Surrogate-model predictions (not first-principles results):

Calculations on the Ga0.6875In0.3125Sb/Ga0.8125Al0.1875Sb heterojunction on GaSb(001) with ML-HSE06 + spin-orbit coupling (remark: this method failed a lab check) yield a hole barrier from the first layer into the second of 0.19 eV. Calculations on triclinic CuPt2TiO7 (P-1) with ML-DFT (r2SCAN) yield a bulk modulus of 199 GPa. With ML-DFT (r2SCAN), we obtain for a neutral vacant Al site in tetragonal Ga5VAl2 (P4/mmm) (Al-rich) a defect formation energy of 0.05 eV. With ML-DFT (r2SCAN), we obtain for monoclinic potassium oxalate (P2_1/c) (at 300 kelvin) an isotopically pure lattice thermal conductivity of 1.06 W/(m K). Calculations on the (01-12) surface of rhombohedral Rb3AgTe2 (R-3c) with ML-DFT (PBEsol) yield an ionization potential of 3.43 eV. With ML-DFT (r2SCAN), we obtain for the (10-1) surface of SrCaSnO4 (P21/m) (from the bulk band edges) an ionization potential of 4.95 eV. With an ML model of a dielectric-dependent hybrid + spin-orbit coupling, we obtain for the Pb0.5Ca0.5TiO3/CaHf0.25Zr0.75O3 heterojunction on La0.5Bi0.5ScO3(001) (remark: this method failed a lab check) a hole barrier from the first layer into the second of 1.66 eV. Calculations on substitutional Tm on the Al site in monoclinic ordered Ga0.125Al0.875N (Cm) with ML-r2SCAN with HSE06 band edges (remark: further charges may be stable; 4f levels left out) yield a transition level above valence band (0/-1) of 5.53 eV.